# Properties predicted by machine learning for possibly hypothetical materials (not first-principles results)

Formula & Symmetry & System & Method & Remark & Result \\
\hline
platinum oxide (PtO2) & P3221, trigonal & neutral O monovacancy & ML-DFT-r2SCAN & - & change in net magnetic moment per vacancy 0.001 μ_B \\
Bi4S3Se3 & Cm, monoclinic & - & ML-r²SCAN+rVV10 and r²SCAN & - & largest electromechanical coupling k_t² 1.05 % \\
ZrCr8Ag8S18 & P-3m1 & - & ML-DFT-r2SCAN & - & splitting between the lowest CB and the next like-spin CB 0.04 eV \\
Hf-Ni-Ag-Au compound HfNi12Ag6Au3 & Cmmm, orthorhombic & - & ML-DFT-r2SCAN & - & absorptive part ε2 of the complex permittivity for 633 nm light 17.7 \\
rubidium gallium oxide (RbGaO2) & P63/mmc, hexagonal & evaluated at temperature T = 300 K & ML-DFT-r2SCAN & - & median heat-carrier MFP 15.6 nm \\
calcium lanthanum hafnium antimonide (CaLa2HfSb4) & P2/m, monoclinic & - & ML-DFT-r2SCAN & - & figure of merit ρ0λ 78 ×10⁻¹⁶ Ω m² \\
BaInCuFeO5 & P4mm, tetragonal & - & ML-PBEsol+U & - & IR intensity of the most intense mode 2111 km/mol \\
MnH8C25N10F8 & C2/c & - & ML-r²SCAN+rVV10 & - & paramagnetic Curie temperature θp -8 K \\
AgIn3P2Se2 & P-4m2, tetragonal & H interstitial defect, in the growth limit that most favours this defect & ML-r²SCAN+rVV10 with HSE06 band edges & further charges may be stable & formation energy in the -1 charge state with the Fermi level at the valence band maximum 2.95 eV \\
Ta14Nb7Ni6N12O18 & P-3m1 & - & ML-DFT-r2SCAN & - & energy of cohesion 7.00 eV atom⁻¹ \\
Au2Si3Bi & P21/m & - & ML-DFT-r2SCAN & - & minimum plasma frequency 2.41 eV \\
barium gold phosphide (Ba2Au5P) & I4mm, tetragonal & - & ML-DFT-r2SCAN & - & ρλ along the most favorable axis 25.4 ×10⁻¹⁶ Ω m² \\
Cs3AsS4 & Pnma, orthorhombic & - & ML-DFT-r2SCAN & - & double refraction 0.020 \\
Cs2KRbCu2P2 & P-1 & (110) surface, from the bulk band edges & ML-DFT-HSE06 & - & electron affinity χ 0.43 eV \\
Ca2Al2VSi4Pd12Rh & P4/mmm, tetragonal & - & ML-DFT-r2SCAN & - & reflectivity at 550 nm 57.2 % \\
Ga3CO2 & Fddd, orthorhombic & - & ML-DFT-r2SCAN & - & Fermi velocity vF (rms) 7.88 ×10⁵ m/s \\
AlInTe2O9 & Cmcm, orthorhombic & evaluated at temperature T = 300 K & ML-DFT-r2SCAN & - & median group velocity of heat-carrying phonons 3.61 km/s \\
LiV2Co2BiO10 & I41/amd, tetragonal & evaluated at temperature T = 300 K & ML-DFT-r2SCAN & - & volumetric specific heat at constant volume 2.69 MJ/(m³ K) \\
silver zinc gallium telluride (AgZn2GaTe4) & I-42m, tetragonal & - & ML-r²SCAN+rVV10 & - & predicted band gap volume deformation potential -4.19 eV \\
Na3Ru(PO4)2 & C2/c, monoclinic & evaluated at temperature T = 300 K & ML-r²SCAN+U & - & lattice contribution to the thermal conductivity 2.03 W/(m K) \\
gallium copper sulfide (GaCuS2) & Pnma, orthorhombic & - & ML-DFT-r2SCAN & - & vibrational Helmholtz energy A_vib at 600 K -134 meV atom⁻¹ \\
Y-Ti-Rh-Pd compound YTiRhPd & F-43m, cubic & - & ML-DFT-r2SCAN & - & ρ 8.06 g/cm^3 \\
NiGaIr4O8 & F-43m & - & ML-DFT-r2SCAN & - & vibrational Helmholtz energy A_vib at 200 K 58.1 meV atom⁻¹ \\
Sc-Mg-Cu compound Sc2MgCu9 & R-3m, rhombohedral & - & ML-DFT-r2SCAN & - & plasmonic FOM (−Re ε/Im ε) at 633 nm 0.75 \\